Surrogate-model predictions

With ML-predicted r2SCAN+rVV10, we obtain for Fd-3m HfW2(111) on P63/mmc MoS2(0001) (remark: this method failed a lab check: work of separation) a work of separation of 2.56 J/m².

With ML-predicted r2SCAN+rVV10, we obtain for tetragonal ZnGeAs2 (110) covered by palmierite-type Ba3V2O8 (01-12) a work of separation of 0.69 J/m².

Calculations on hexagonal close-packed Os (0001) covered by cubic TiRu (111) with ML-predicted r2SCAN+rVV10 yield a work of separation of 4.98 J/m².

With ML-predicted r2SCAN+rVV10, we obtain for Fm-3m Ir(111) on R-3 ZnGeO3(0001) (remark: this method failed a lab check: work of separation) a work of separation of 1.15 J/m².

With ML-predicted r2SCAN+rVV10, we obtain for cubic Cu3NbS4 (100) covered by rhombohedral La4Ti3O12 (10-14) a work of separation of 0.94 J/m².

Calculations on CaZrO3 (001) with a Ru (0001) overlayer with ML-predicted r2SCAN+rVV10 (remark: this method failed a lab check: a work of adhesion's change between two substrates) yield a work of separation of 1.72 J/m².

With ML-predicted r2SCAN+rVV10, we obtain for CrVO4-type InVO4 (010) covered by body-centered cubic Mo (111) (remark: this method failed a lab check: work of separation) a work of separation of 2.07 J/m².

With ML-predicted r2SCAN+rVV10, we obtain for hexagonal Co (10-10) covered by 3C-Ag (100) a work of separation of 2.51 J/m².

With ML-predicted r2SCAN+rVV10, we obtain for pyrochlore Bi2Ir2O7 (111) covered by cubic Yb (111) a work of separation of 3.88 J/m².

With ML-predicted r2SCAN+rVV10, we obtain for Fm-3m InTe(111) on Fd-3m LaNi2(111) a work of separation of 2.05 J/m².

Calculations on wolframite-type InNbO4 (110) covered by cubic YB12 (110) with ML-predicted r2SCAN+rVV10 (remark: this method failed a lab check: work of separation) yield a work of separation of 2.45 J/m².

Calculations on cubic PmPo (100) covered by Cu3Au-type HfIr3 (100) with ML-predicted r2SCAN+rVV10 yield a work of separation of 3.17 J/m².

Calculations on hexagonal MnSb (10-11) covered by hexagonal Ti (10-11) with ML-predicted r2SCAN+rVV10 yield a work of separation of 3.54 J/m².

Calculations on Fm-3m Ac(110) on Pnma TiSi(001) with ML-predicted r2SCAN+rVV10 yield a work of separation of 1.9 J/m².

With ML-predicted r2SCAN+rVV10, we obtain for cubic MgTe2 (100) covered by orthorhombic K2PtS2 (001) a work of separation of 0.34 J/m².

With ML-predicted r2SCAN+rVV10, we obtain for Al(001) on CaCO3(10−14) (calcite structure) (remark: this method failed a lab check: a work of adhesion's change between two substrates) a work of separation of 0.53 J/m².

With ML-predicted r2SCAN+rVV10, we obtain for kesterite-type Cu2ZnSnS4 (100) covered by tetragonal InGaP2 (001) [zincblende (100)] a work of separation of 1.26 J/m².

With ML-predicted r2SCAN+rVV10, we obtain for cubic pyrochlore Ca2Nb2O7 (110) covered by cubic LaH2 (111) (remark: this method failed a lab check: work of separation) a work of separation of 1.09 J/m².

With ML-predicted r2SCAN+rVV10, we obtain for tetragonal MgSiAs2 (110) covered by orthorhombic Cu3Ge (001) (remark: this method failed a lab check: work of separation) a work of separation of 1.36 J/m².

With ML-predicted r2SCAN+rVV10, we obtain for cubic CoAl2O4 (111) covered by monoclinic AlGa3N4 (010) [wurtzite (11-20)] a work of separation of 2.11 J/m².

With ML-predicted r2SCAN+rVV10, we obtain for orthorhombic Sr2Si (100) covered by NaCl-type KI (100) a work of separation of 0.45 J/m².

Calculations on I4/mmm ZrH2(101) on P42/mnm MgH2(101) with ML-predicted r2SCAN+rVV10 (remark: this method failed a lab check: work of separation) yield a work of separation of 1.43 J/m².

With ML-predicted r2SCAN+rVV10, we obtain for R-3 CaSnO3(10-14) on F-43m AlAs(110) a work of separation of 1.84 J/m².

Calculations on Ca(111) on BaSO4(100) (baryte structure) with ML-predicted r2SCAN+rVV10 (remark: this method failed a lab check: a work of adhesion's change between two substrates) yield a work of separation of 1.03 J/m².